ML-HSE06+SOC gives an In0.1875Ga0.8125As0.3125Sb0.6875/Al0.4375Ga0.5625Sb heterostructure on InAs(001) (remark: this method failed a lab check) a conduction band offset Ec(Al0.4375Ga0.5625Sb) − Ec(In0.1875Ga0.8125As0.3125Sb0.6875) of 0.73 eV.

ML-HSE06+SOC predicts that an AlP/In0.4375Al0.4375Ga0.125As heterostructure on Zn0.4375Mg0.5625S(110) (remark: this method failed a lab check) has a conduction band offset Ec(In0.4375Al0.4375Ga0.125As) − Ec(AlP) of 0.12 eV.

ML-HSE06+SOC gives GaAs0.5Sb0.5/In0.25Al0.75As on GaSb(001) (remark: this method failed a lab check) a conduction band offset Ec(In0.25Al0.75As) − Ec(GaAs0.5Sb0.5) of 0.44 eV.

ML-HSE06+SOC gives an In0.125Al0.625Ga0.25N/In0.0625Al0.9375N heterostructure on Al0.8125Ga0.1875N(0001) (remark: this method failed a lab check) a conduction band offset Ec(In0.0625Al0.9375N) − Ec(In0.125Al0.625Ga0.25N) of 0.72 eV.

ML-HSE06+SOC predicts that an In0.625Al0.1875Ga0.1875As/Cd0.4375Mg0.5625S0.375Se0.625 heterostructure on InP(110) (remark: this method failed a lab check) has a conduction band offset Ec(Cd0.4375Mg0.5625S0.375Se0.625) − Ec(In0.625Al0.1875Ga0.1875As) of 0.32 eV.

ML-HSE06+SOC predicts that an In0.3125Ga0.6875As0.75P0.25/ZnSe0.8125Te0.1875 heterostructure on Ge(001) (remark: this method failed a lab check) has a conduction band offset Ec(ZnSe0.8125Te0.1875) − Ec(In0.3125Ga0.6875As0.75P0.25) of 0.33 eV.

ML-HSE06+SOC predicts that an In0.0625Al0.9375P/GaP heterostructure on GaAs0.875P0.125(110) (remark: this method failed a lab check) has a conduction band offset Ec(GaP) − Ec(In0.0625Al0.9375P) of 0.29 eV.

ML-HSE06+SOC predicts that an InSb/Hg0.125Zn0.125Mg0.75Te heterostructure on In0.125Al0.875Sb(001) (remark: this method failed a lab check) has a conduction band offset Ec(Hg0.125Zn0.125Mg0.75Te) − Ec(InSb) of 0.82 eV.

ML-HSE06+SOC gives an In0.5Al0.125Ga0.375As/Ge heterostructure on Si0.96875Sn0.03125(001) (remark: this method failed a lab check) a conduction band offset Ec(Ge) − Ec(In0.5Al0.125Ga0.375As) of 0.26 eV.

ML-HSE06+SOC predicts that Hg0.6875Cd0.0625Mg0.25S0.6875Te0.3125/In0.9375Al0.0625As0.3125P0.6875 on GaAs0.6875Sb0.3125(001) (remark: this method failed a lab check) has a conduction band offset Ec(In0.9375Al0.0625As0.3125P0.6875) − Ec(Hg0.6875Cd0.0625Mg0.25S0.6875Te0.3125) of 0.58 eV.

ML-HSE06+SOC predicts that Al0.8125Ga0.1875As/Al0.9375Ga0.0625As0.625Sb0.375 on In0.15Ga0.85As(001) (remark: this method failed a lab check) has a conduction band offset Ec(Al0.9375Ga0.0625As0.625Sb0.375) − Ec(Al0.8125Ga0.1875As) of -0.01 eV.

ML-HSE06+SOC predicts that Al0.5Ga0.5As/Si0.09375Ge0.90625 on InP(001) (remark: this method failed a lab check) has a conduction band offset Ec(Si0.09375Ge0.90625) − Ec(Al0.5Ga0.5As) of -0.47 eV.